Q: What does ML-DFT (PBEsol) give for ZrMo3N6 (space group P6_3/mcm)?
A: The estimated band gap is 0.00 eV.

Task: estimate the ML-r²SCAN+rVV10 result for CuC10Li3H9O2 (space group C2).
Answer: estimated band gap 1.28 eV

Q: What does ML-r2SCAN meta-GGA give for Ra2LaPaO6 (space group Fm-3m)?
A: The estimated band gap is 3.79 eV.

Task: estimate the ML-r2SCAN meta-GGA result for MnFe3Sn2Sb4 (space group P3m1).
Answer: estimated band gap 0.00 eV

Q: What does ML-r²SCAN+rVV10 give for NaInPaBr6 (space group R3m)?
A: The estimated band gap is 1.11 eV.

Q: What does ML-r2SCAN meta-GGA give for Ba3C(BF4)4F6 (space group P1)?
A: The estimated band gap is 7.58 eV.

Q: What does ML-r²SCAN+U+rVV10 give for K2PuO2Cl4 (space group C2/m)?
A: The estimated band gap is 1.68 eV.

Task: estimate the ML-r2SCAN meta-GGA result for Sc2Ni2Te3As10 (space group Amm2).
Answer: estimated band gap 0.00 eV

Task: estimate the ML-r2SCAN meta-GGA result for MoCoAs2 (space group P2_1/m).
Answer: estimated band gap 0.00 eV

Task: estimate the ML-r2SCAN meta-GGA result for ordered WGe0.25Si1.75 (space group P4mm).
Answer: estimated band gap 0.00 eV

Q: What does ML-r2SCAN meta-GGA give for Ag5B3 (space group P4/ncc)?
A: The estimated band gap is 0.00 eV.

Task: estimate the ML-r²SCAN+rVV10 result for Cu3Ge10Bi7Sb6 (space group P2_1/c).
Answer: estimated band gap 0.00 eV

Task: estimate the ML-r2SCAN meta-GGA result for TiMoC2 (space group R-3m).
Answer: estimated band gap 0.00 eV

Task: estimate the ML-r2SCAN meta-GGA result for VPdAl2 (space group P4/mmm).
Answer: estimated band gap 0.00 eV

Q: What does ML-r2SCAN meta-GGA give for KPtSi (space group Cmme)?
A: The estimated band gap is 0.00 eV.

Task: estimate the ML-r2SCAN meta-GGA result for Cs6PbF8 (space group R-3).
Answer: estimated band gap 5.29 eV

Q: What does ML-r2SCAN meta-GGA give for Co4NiTe2S6 (space group F-43m)?
A: The estimated band gap is 0.00 eV.

Task: estimate the ML-r2SCAN meta-GGA result for ordered Hg0.75Cd0.25Zr0.125Ti0.875O3 (space group R3).
Answer: estimated band gap 2.14 eV

Task: estimate the ML-r2SCAN meta-GGA result for W6Hf4N13 (space group P-6).
Answer: estimated band gap 0.00 eV

Q: What does ML-r2SCAN meta-GGA give for Ba2NbGa2Si3Pd5Ru5 (space group P3m1)?
A: The estimated band gap is 0.00 eV.

Q: What does ML-r2SCAN meta-GGA give for SrAg4In6 (space group P-6m2)?
A: The estimated band gap is 0.00 eV.

Task: estimate the ML-r²SCAN+rVV10 result for CsSc3GeSe3S3 (space group P-3m1).
Answer: estimated band gap 1.52 eV

Task: estimate the ML-r2SCAN meta-GGA result for Sc5In2Ga2 (space group Cmce).
Answer: estimated band gap 0.00 eV

Task: estimate the ML-r²SCAN+rVV10 result for Si5Ru6S3O22 (space group R-3).
Answer: estimated band gap 0.87 eV

Task: estimate the ML-r2SCAN meta-GGA result for CaZn3Fe4 (space group P4/mmm).
Answer: estimated band gap 0.00 eV

Task: estimate the ML-r²SCAN+rVV10 result for N22H13F (space group P21).
Answer: estimated band gap 4.36 eV

Q: What does ML-r2SCAN meta-GGA give for Ti8Ga2C3N3 (space group P3m1)?
A: The estimated band gap is 0.00 eV.

Task: estimate the ML-r2SCAN meta-GGA result for Ti2VMo (space group Pc).
Answer: estimated band gap 0.00 eV

Task: estimate the ML-r2SCAN meta-GGA result for Cd3SiP2S2 (space group P-4m2).
Answer: estimated band gap 1.40 eV

Q: What does ML-r²SCAN+rVV10 give for Li3La2Ga4Te6Au3Se6 (space group P2_1)?
A: The estimated band gap is 1.37 eV.

Q: What does ML-r²SCAN+rVV10 give for CrTeSe4 (space group C2/m)?
A: The estimated band gap is 0.00 eV.

Task: estimate the ML-r2SCAN meta-GGA result for LiHoZnP2 (space group P3m1) (remark: 4f levels left out).
Answer: estimated band gap 0.71 eV